Estimates from a network trained on simulations for materials that may not exist (not simulated directly)

compound	symmetry	method	bulk modulus [GPa]
CaTlAlF6	Pbam	ML-r²SCAN+U	55